Surrogate-model predictions

[ML-predicted HSE06] bulk 2H-MoS2, Sn_Mo-Ni_i complex (remark: shallow levels aren't counted): ε(0/-1) measured down from the conduction band edge = 1.12 eV
[ML-estimated HSE06] BAs, Ag_B–V_B complex carrying total charge +1, zinc-blende: diffusion barrier = 3.49 eV
[surrogate HSE06] c-In2O3, extra Li atom between lattice sites in the first coordination shell of the Co_i defect: binding energy (positive if they attract) (Fermi level at the conduction band's bottom) = -0.25 eV
[estimated HSE06] ferroelectric orthorhombic HfO2, interstitial Cu next to interstitial Fe (remark: shallow levels aren't counted): ε(+1/-1) above the valence band maximum = 4.86 eV
[estimated HSE06] hexagonal GaN, Mg at a Ga site next to a vacant N site (remark: shallow levels aren't counted): transition level above valence band (+2/0) = 0.77 eV
[estimated HSE06] wurtzite ZnO [P63mc], complex of a single N atom replacing O and C substituting for O at nearest-neighbour separation (remark: shallow levels aren't counted): +1/-1 charge-state transition energy above the VBM = 1.96 eV
[estimated HSE06] monoclinic ZrO2 [P21/c], Mn substituting for Zr with the P_O substitutional defect as its nearest neighbour (remark: shallow levels aren't counted): +7/+6 level, VBM-referenced = 0.53 eV
[ML-estimated HSE06] wurtzite BeO, first-neighbour pair formed by the Cu interstitial and B substituting for Be: association energy for B_Be(-2) + Cu_i(-1) → B_Be–Cu_i(-3) = 3.24 eV
[ML-HSE06] α-quartz SiO2, oxygen vacancy paired with a F_i interstitial (remark: shallow levels aren't counted): transition level above valence band (+1/-1) = 4.61 eV
[estimated HSE06] CdTe [F-43m], W migration by the interstitial mechanism, zinc-blende, charge +2: migration barrier = 1.11 eV
[ML-HSE06] 4H-SiC, substitutional scandium on the carbon sublattice next to a hydrogen interstitial (remark: shallow levels aren't counted): +1/0 ionization level above the VBM = 1.12 eV
[surrogate HSE06] HfZrO4 [Pc], one Re atom in place of a host Zr atom and the Mg-on-Zr substitution side by side, an ordered alloy: energy released by the reaction Mg_Zr(-2) + Re_Zr(-1) → Mg_Zr–Re_Zr(-3) = -0.16 eV
[surrogate HSE06] cubic BN, complex of calcium substituting for boron and potassium substituting for boron: binding energy in the neutral charge state = 2.28 eV
[ML-estimated r2SCAN] β-Ga2O3, vacancy-mediated Na_Ga (V_Ga partner) with charge -5: rate-limiting migration barrier = 1.96 eV
[surrogate HSE06] silicon, N_Si-Li_i complex: binding energy with pair and constituents neutral = 1.45 eV
[ML-estimated r2SCAN] TiN, Br_Ti + V_Ti complex, rock-salt: migration barrier = 3.89 eV
[ML-HSE06] crystalline InGaZnO4, with Ga and Zn ordered in rows, Ga monovacancy and an interstitial O atom on neighbouring sites (remark: shallow levels aren't counted): transition level below conduction band (-2/-3) = 0.53 eV
[estimated HSE06] Si2N2O [Cmc21], substitutional Cl on the O sublattice next to Cl replacing an O atom: binding energy (positive if they attract) (Cl_O(-1) + Cl_O(-1) → Cl_O–Cl_O(-2)) = -0.18 eV
[estimated HSE06] cubic Y2O3, Ca on Y's site next to interstitial C (remark: shallow levels aren't counted): -2/-3 thermodynamic level (from VBM) = 4.27 eV
[ML-estimated HSE06] 2H-WS2, first-neighbour pair formed by an extra C atom between lattice sites and Na at a site normally held by W: neutral-state association energy = 3.62 eV
[surrogate HSE06] w-AlN, substitutional Si on the N site in the first coordination shell of Ca on the Al sublattice: fixed-charge binding energy (q = 0) = 0.86 eV
[surrogate HSE06] hafnon, HfSiO4, Cd-on-Si substitution paired with an extra Cl atom between lattice sites at nearest-neighbour distance: binding energy (positive if they attract) (Cd_Si(-1) + Cl_i(+1) → Cd_Si–Cl_i(0)) = 1.55 eV
[surrogate HSE06] alpha-SnO [P4/nmm], As substituting for Sn with one La atom in place of a host Sn atom as its nearest neighbour: neutral complex dissociation energy = 0.99 eV
[surrogate HSE06] theta-Al2O3 [C2/m], interstitial Al atom adjacent to an empty O lattice site (remark: shallow levels aren't counted): location of ε(+5/+3) above the valence band edge = 1.5 eV